KNbO3/SrZrO3 on SrHfO3(001) by an ML model of a dielectric-dependent hybrid + SOC (remark: this method failed a lab check) → hole barrier from the first layer into the second 0.76 eV
junction between KTaxSb1−xO3 (x = 0.25) and La0.5Bi0.5Al0.25Lu0.75O3, pseudomorphic on SrSnO3(001) by an ML model of a dielectric-dependent hybrid + SOC (remark: this method failed a lab check) → hole barrier from the first layer into the second -1.50 eV
junction between β-Al1.5In0.25Ga0.25O3 and β-(AlxGa1−x)2O3 (x = 0.625), pseudomorphic on β-Al0.5In0.25Ga1.25O3(010) by an ML model of a dielectric-dependent hybrid + SOC (remark: this method failed a lab check) → hole barrier from the first layer into the second -0.14 eV
junction between BaZrxTi1−xO3 (x = 0.5) and SrSnO3, pseudomorphic on NdScO3(001) by an ML model of a dielectric-dependent hybrid + SOC (remark: this method failed a lab check) → hole barrier from the first layer into the second 0.58 eV